This document contains no calculations or measurements, only machine-learned estimates of what each named method would give. Some random noise has been added.

For reference, the ML-estimated r2SCAN+rVV10 relaxed work of adhesion for the W(110)/WC-ended W2C(110) (ζ-Fe2N structure) interface after the addition of O at an areal density of 2.5 nm^-2 (remark: this method has passed no lab check, and failed one on pairs that react) is 4.1 J/m2.
For Ag(111) on ζ-Fe2N-type W2C(101) with C at a coverage of 0.58 ML trapped beneath the film (remark: this method has passed no lab check, and failed one on pairs that react), the work of separation at the ML-estimated r2SCAN+rVV10 level of theory is 1.85 J/m².
As for Pt(111) on β-gallia-type Ga2O3(100) with Cl at 0.62 monolayer coverage where the two meet (remark: not checked against measurements), the relaxed work of separation (cost per unit area of detaching the film, with the impurity on the more favourable face) with ML-estimated r2SCAN comes out at 0.14 J/m².
Method: ML-estimated r2SCAN; property: interfacial work of separation; structure: an interface holding Mn at 0.15 monolayer coverage between Cu(111) and BaO-ended cubic perovskite-type BaZrO3(001) (remark: not checked against measurements); value: 1.4 J/m².
Within ML-estimated r2SCAN+rVV10, the work of separation (relaxed, with the impurity staying on whichever surface gives the lower energy) for Pt(111) on tetragonal zirconia-type ZrO2(001) with 10.3 F atoms per square nanometre trapped beneath the film (remark: this method failed a lab check: a work of adhesion's change between two substrates) comes to 1.8 J/m².
Modelling the Pd(111)-on-anti-CdI2-type Ta2C(01-12) interface carrying C at 0.64 monolayer coverage (remark: this method has passed no lab check, and failed one on pairs that react) with ML-estimated r2SCAN+rVV10, one finds that the work of separation is about 3.1 J/m².
The ML-estimated r2SCAN+rVV10 functional places the relaxed interfacial work of separation for CuAu(101) on MoO2(-101) (tugarinovite structure) with 9.2 atoms/nm² of S where the two meet (remark: this method has passed no lab check, and failed one on pairs that react) at 0.7 J/m².
The entry for the Pt(111)/scheelite-type SrMoO4(001) interface after the addition of Ti at a dose of 4.6e14 cm^-2 (remark: this method failed a lab check: a work of adhesion's change between two substrates) records the ML-estimated r2SCAN+rVV10 interfacial work of separation (both surfaces relaxed, impurity retained by the one that binds it more strongly) as 1.8 J/m².
